Within ML-r2SCAN, Ag2HgZn2 (I4/mmm) is found to have a formation enthalpy of 0.0 eV per atom.

Within ML-r2SCAN, Pd9ZnAl2 (P4/mmm) is found to have a formation enthalpy of -0.5 eV per atom.

CoAl3Si3 (R-3) was studied in ML-HSEsol, where its formation enthalpy equals -0.1 eV per atom.

Within ML-r2SCAN, Eu2Au6Al3 (R-3c) is found to have a formation enthalpy of -0.7 eV per atom.

Within ML-r2SCAN+rVV10, Sr11H11IN2O2 (P-1) is found to have a formation enthalpy of -1.1 eV per atom.

Y10Nb2Ga16Ir3 (P-62m) was studied in ML-r2SCAN, where its formation enthalpy equals -0.7 eV per atom.

Zr6As2C (P2_1/c) was studied in ML-r2SCAN, where its formation enthalpy equals -0.9 eV per atom.

Sr3YMg4 (P4/mmm) was studied in ML-r2SCAN, where its formation enthalpy equals 0.0 eV per atom.

Within ML-r2SCAN+rVV10, Y10Ge8O3 (P6/mmm) is found to have a formation enthalpy of -1.6 eV per atom.

Within ML-r2SCAN, Sr6AgV5 (Cmmm) is found to have a formation enthalpy of 0.2 eV per atom.

Within ML-r2SCAN+rVV10, AlH5 (P2/m) is found to have a formation enthalpy of 0.0 eV per atom.

Ti2Nb8AlCo5 (P-1) was studied in ML-r2SCAN, where its formation enthalpy equals -0.1 eV per atom.

Within ML-r2SCAN+rVV10, YGaS2 (R-3m) is found to have a formation enthalpy of -1.6 eV per atom.

Hf2AuCu3Al4 (Cm) was studied in ML-r2SCAN, where its formation enthalpy equals -0.4 eV per atom.

Ba6AuIn (R-3) was studied in ML-r2SCAN, where its formation enthalpy equals -0.3 eV per atom.

TiIrSb (F-43m) was studied in ML-r2SCAN+rVV10, where its formation enthalpy equals -0.9 eV per atom.